ML-HSE06 predicts that Cs₂AgBiF₆ [Fm-3m, no. 225] has an estimated minimum direct band gap with spin-orbit coupling of 4.45 eV. ML-r²SCAN predicts that KBaY(BO₃)₂ [R3m, no. 160] (at 300 K) has a median v_g of heat-carrying phonons of 2.29 km s⁻¹. ML-r²SCAN gives RhTi₂Zn₅ [I4/mmm, no. 139] a σ_abs/V for a small spherical nanoparticle in water at λ = 400–700 nm of 15.6 μm²/μm³. ML-r²SCAN gives Sr₆GaCu₇B₃Pt₂₃ [P3, no. 143] a density of states at the Fermi level with spin-orbit coupling of 0.397 per eV per atom. ML-r²SCAN gives Sc₃Cu₂SiNi₂ [C2/m, no. 12] a Fermi velocity v_F (rms) of 3.44 ×10⁵ m/s. ML-r2SCAN shifted to the HSE06 gap predicts that Sc2S3 [P61] has an optical anisotropy Δn (589 nm) of 0.060. ML-r2SCAN with HSE06 band edges gives AlN(000-1) with a Ti₃Pd₅ overlayer (remark: this method failed a lab check) a Schottky barrier height for holes of 3.31 eV. ML-r²SCAN gives RaInW₂O₈ [C2/c, no. 15] (at 300 K) a four-phonon scattering as a percentage of all scattering of heat-carrying phonons of 7.9. ML-r²SCAN predicts that Sr2Zn2In3Ge7 [C2/m] has a ρλ product along the least favorable axis of 99 ×10⁻¹⁶ Ω m². ML-r²SCAN predicts that Y₃Si₇Al₂ [Ama2, no. 40] has a C12 of 58 GPa. ML-r2SCAN+rVV10 shifted to the HSE06 gap predicts that TaTiIO₄ [P-3, no. 147] has an absorption threshold for vertical transitions at α = 1 μm⁻¹ of 2.23 eV. ML-r2SCAN+U predicts that Mg₂Cu₅FeO₈ [P-4m2, no. 115] has an estimated direct gap E_g^dir of 0.77 eV.